formula, theory, remark, n-type Schottky barrier [eV]
V2AlC(0001) [P63/mmc] deposited on DyCl3(021) [Cmcm], ML-r²SCAN+rVV10 with HSE06 band edges, this method failed a lab check; 4f levels left out, 0.7
Pt(111) [Fm-3m] deposited on La2O2S(01-11) [P-3m1], ML-r²SCAN+rVV10 with HSE06 band edges, this method failed a lab check, 2.2
Hf3AlN(001) [Cmcm] deposited on Sb2S3(100) [Pnma], ML-r²SCAN+rVV10 with HSE06 band edges, this method failed a lab check, 0.7
Au(111) [Fm-3m] deposited on ZnSb(001) [Pbca], ML-r²SCAN+rVV10 with HSE06 band edges, this method failed a lab check, 0.5
AuZn(100) [Pm-3m] deposited on BP(110) [F-43m], ML-r²SCAN+rVV10 with HSE06 band edges, this method failed a lab check, 1.4
"TaAs(001) [I41md] deposited on BaTe(100) [Fm-3m], coincidence cell 2", ML-r²SCAN+rVV10 with HSE06 band edges, this method failed a lab check, 0.2
HfSiS(001) [P4/nmm] deposited on CaMoO4(101) [I41/a], ML-r²SCAN+rVV10 with HSE06 band edges, this method failed a lab check, 2.2
ZrB2(0001) [P6/mmm] deposited on BaSb2O6(10-11) [P-31m], ML-r²SCAN+rVV10 with HSE06 band edges, this method failed a lab check, 0.4
"MoO2(10-1) [P21/c] deposited on CaO(100) [Fm-3m], coincidence cell 2", ML-r²SCAN+rVV10 with HSE06 band edges, this method failed a lab check, 4.5
Mo(110) [Im-3m] deposited on K2Te(110) [Fm-3m], ML-r²SCAN+rVV10 with HSE06 band edges, this method failed a lab check, 0.2
"Mo(110) [Im-3m] deposited on BaMg2As2(0001) [P-3m1], coincidence cell 2", ML-r²SCAN+rVV10 with HSE06 band edges, this method failed a lab check, 0.2
RhSi(111) [P213] deposited on MoTe2(0001) [P63/mmc], ML-r²SCAN+rVV10 with HSE06 band edges, this method failed a lab check, 0.4
Pt2Si(112) [I4/mmm] deposited on BaAl2Te4(100) [P4/nbm], ML-r²SCAN+rVV10 with HSE06 band edges, this method failed a lab check, 0.7
"TiSi2(111) [Fddd] deposited on FeSe2(010) [Pnnm], coincidence cell 3", ML-r²SCAN+rVV10 with HSE06 band edges, this method failed a lab check, 1.2
P42/mnm TaO2(100) on Fm-3m SrF2(111), ML-r²SCAN+rVV10 with HSE06 band edges, this method failed a lab check, 2.2
TaN(100) [Fm-3m] deposited on KMgF3(100) [Pm-3m], ML-r²SCAN+rVV10 with HSE06 band edges, this method failed a lab check, 2.5
LaPt2(100) [Fd-3m] deposited on HfO2(110) [Fm-3m], ML-r²SCAN+rVV10 with HSE06 band edges, this method failed a lab check, 1.8
ZrSi2(010) [Cmcm] deposited on MgTe2(100) [Pa-3], ML-r²SCAN+rVV10 with HSE06 band edges, this method failed a lab check, 0.9
Y3Ge4(001) [Cmcm] deposited on NiSi3P4(102) [I-42m], ML-r²SCAN+rVV10 with HSE06 band edges, this method failed a lab check, 0.5
I4/mmm Pt2Si(112) on P-3m1 Ag2BaS2(0001), ML-r²SCAN+rVV10 with HSE06 band edges, this method failed a lab check, 0.9
"Ni3Si(100) [Pm-3m] deposited on Li3TaO4(001) [C2/c], coincidence cell 2", ML-r²SCAN+rVV10 with HSE06 band edges, this method failed a lab check, 2.3
P42/nmc Nb4O5(100) on P21/c Ag2SiS3(001), ML-r²SCAN+rVV10 with HSE06 band edges, this method failed a lab check, 0.9
P63/mmc ScTe(10-10) on P-43m Cu3TaTe4(100), ML-r²SCAN+rVV10 with HSE06 band edges, this method failed a lab check, 0.6
LaGa2(0001) [P6/mmm] deposited on YOF(0001) [R-3m], ML-r²SCAN+rVV10 with HSE06 band edges, this method failed a lab check, 1.2